Approximate values from a learned model for known or invented materials.

Cu2CdGeTe2S2 (C2), (100) surface, from the bulk band edges
functional: ML-r²SCAN+rVV10
E_vac − E_VBM: 4.71 eV

SrTi3O4 (P-1), (12-1) slab, from the bulk band edges
functional: ML-HSE
E_vac − E_VBM: 2.76 eV

Na2GeIr2S6 (C2/m), (20-1) slab, from the bulk band edges
functional: ML-r²SCAN
E_vac − E_VBM: 4.95 eV

NaAcF4 (P4/mmm), (211) slab, from the bulk band edges
functional: ML-r²SCAN
E_vac − E_VBM: 8.17 eV

Sb2CuYTe5 (Cmc2_1), (010) slab, from the bulk band edges
functional: ML-HSE
E_vac − E_VBM: 5.01 eV

CsNa3S2 (P-3m1), (0001) slab, from the bulk band edges
functional: ML-r²SCAN+rVV10
E_vac − E_VBM: 2.65 eV

SO2 (C2/m), (111) slab, from the bulk band edges
functional: ML-HSE
E_vac − E_VBM: 8.30 eV

Li3Th(PO4)(P2O7) (P-1), (001) slab, from the bulk band edges
functional: ML-r²SCAN
E_vac − E_VBM: 7.89 eV

TlSO2F (P2_1/m), (001) slab, from the bulk band edges
functional: ML-HSE
E_vac − E_VBM: 6.85 eV

MgSn2Se5 (P2/c), (121) slab, from the bulk band edges
functional: ML-HSE
E_vac − E_VBM: 6.20 eV

HfSnN2 (R3m), (10-11) slab, from the bulk band edges
functional: ML-HSE
E_vac − E_VBM: 4.50 eV

Ba3O2S (P-3m1), (0001) slab, from the bulk band edges
functional: ML-HSE
E_vac − E_VBM: 4.83 eV

K2HfI6 (Fm-3m), (111) surface, from the bulk band edges
functional: ML-HSE
E_vac − E_VBM: 6.22 eV

Ga2GeO5 (Pmmn), (001) surface, from the bulk band edges
functional: ML-r²SCAN+U+rVV10
E_vac − E_VBM: 9.06 eV

Ba4CaSbH7 (P2_1/c), (001) slab, from the bulk band edges
functional: ML-HSE
E_vac − E_VBM: 3.16 eV

Ag2ZnIn2S5 (Cm), (010) slab, from the bulk band edges
functional: ML-r²SCAN
E_vac − E_VBM: 5.49 eV

BaSi(PO4)2 (C2/m), (100) slab, from the bulk band edges
functional: ML-r²SCAN
E_vac − E_VBM: 9.49 eV

Ra2BaIrO6 (C2/m), (001) surface, from the bulk band edges
functional: ML-r²SCAN
E_vac − E_VBM: 2.23 eV

Ge3As18S20 (C2/c), (100) surface, from the bulk band edges
functional: ML-HSE
E_vac − E_VBM: 6.01 eV

Cs4Ta3NbO12 (Cm), (31-1) slab, from the bulk band edges
functional: ML-r²SCAN
E_vac − E_VBM: 5.54 eV

Ca3MoO6 (P3m1), (01-13) surface, from the bulk band edges
functional: ML-HSE
E_vac − E_VBM: 6.19 eV

GeS2 (Fdd2), (100) slab, from the bulk band edges
functional: ML-r²SCAN+rVV10
E_vac − E_VBM: 6.85 eV

YSc3O6 (P2_1/m), (10-1) slab, from the bulk band edges
functional: ML-HSE
E_vac − E_VBM: 6.82 eV

NiP2O6 (C2/c), (311) surface, from the bulk band edges
functional: ML-r²SCAN+U
E_vac − E_VBM: 9.03 eV

SrNi2S3 (P4_12_12), (100) slab, from the bulk band edges
functional: ML-HSE
E_vac − E_VBM: 5.59 eV

As2Se2O (C2/m), (001) slab, from the bulk band edges
functional: ML-HSE
E_vac − E_VBM: 5.42 eV

Tb2O3 (P-3m1), (10-14) surface, from the bulk band edges
functional: ML-r²SCAN
remark: 4f levels left out
E_vac − E_VBM: 5.49 eV

CaCN2 (I-42d), (101) surface, from the bulk band edges
functional: ML-r²SCAN
E_vac − E_VBM: 4.65 eV

Na6MgSe4 (P6_3mc), (11-20) slab, from the bulk band edges
functional: ML-r²SCAN
E_vac − E_VBM: 4.03 eV

Sr7Ca2Mn3V2O20 (C2/m), (100) surface, from the bulk band edges
functional: ML-r²SCAN+U
E_vac − E_VBM: 5.84 eV

SrB2O4 (Pccn), (210) slab, from the bulk band edges
functional: ML-HSE
E_vac − E_VBM: 7.63 eV